# Neural-network predictions for known or invented materials (not first-principles results)

1. TaNb₂Zn (No. 123): ML-DFT-r2SCAN ρλ along the worst axis 12 ×10⁻¹⁶ Ω m²
2. AlC (No. 62): ML-DFT-r2SCAN ρλ along the worst axis 76 ×10⁻¹⁶ Ω m²
3. Cs₂Y₃AuC₁₇ (No. 2): ML-DFT-r2SCAN ρλ along the worst axis 107 ×10⁻¹⁶ Ω m²
4. Au₃NiIn₂ (No. 15): ML-DFT-r2SCAN ρλ along the worst axis 17 ×10⁻¹⁶ Ω m²
5. MnVTe₂ (No. 115): ML-DFT-r2SCAN ρλ along the worst axis 197 ×10⁻¹⁶ Ω m²
6. Ca₃Sc₃Be₄Ga₄B (No. 156): ML-DFT-r2SCAN ρλ along the worst axis 71 ×10⁻¹⁶ Ω m²
7. Gd₅Cu₄Zn (No. 123): ML-DFT-r2SCAN ρλ along the worst axis 23 ×10⁻¹⁶ Ω m²
8. CaRh₂Zr₂C (No. 139): ML-DFT-r2SCAN ρλ along the worst axis 28 ×10⁻¹⁶ Ω m²
9. La₆GaPt₂ (No. 71): ML-DFT-r2SCAN ρλ along the worst axis 38 ×10⁻¹⁶ Ω m²
10. LiMgK₂Te₄ (No. 42): ML-r2SCAN+rVV10 ρλ along the worst axis 536 ×10⁻¹⁶ Ω m²
11. Fe₃Co₄Au (No. 139): ML-DFT-r2SCAN ρλ along the worst axis 13 ×10⁻¹⁶ Ω m²
12. Ba6PdAg5 (Cmmm): ML-DFT-r2SCAN ρλ along the worst axis 17 ×10⁻¹⁶ Ω m²
13. Sc₃Ti₂Tl₃In₃Pt₂ (No. 9): ML-DFT-r2SCAN ρλ along the worst axis 73 ×10⁻¹⁶ Ω m²
14. Ba₄AuCu (No. 10): ML-r2SCAN+rVV10 ρλ along the worst axis 37 ×10⁻¹⁶ Ω m²
15. Sr₅GaBi₆ (No. 12): ML-r2SCAN+rVV10 ρλ along the worst axis 97 ×10⁻¹⁶ Ω m²
16. Hf5Cd2C3 (R-3m): ML-DFT-r2SCAN ρλ along the worst axis 88 ×10⁻¹⁶ Ω m²